Estimates, from a fitted model

# ML-estimated θ_D [K]; ML-estimated bulk modulus [GPa]; ML-estimated volume per atom [Å³]
Pt0.76Ir0.24 [Fm-3m], 267, 290, 14.76
Mg3S3Te10 [P21], 201, 30, 28.3
TaTiNbVCu, 300, 160, 15.83
BaPt2Ga9, 251, 80, 19.01
BaFe2GeSe2O2, 255, 53, 20.3
Nd3MgN, 243, 62, 25.2
LaSiGe, 319, 76, 22.5
AlGe3Sr, 281, 60, 22.7
As3Pd5Sr, 238, 110, 17.63
TaIr0.615Fe0.615Te3, 168, 43, 24.4
Ba2Mg3In, 199, 25, 33.4
CeAgGe2, 263, 80, 21.2
Ce0.2Ho0.8, 160, 37, 31.6
Cr2SiP, 618, 150, 12.69
InPtO, 256, 160, 15.41
hexagonal Cs2Cr3As3 [P-6m2], 184, 31, 25.7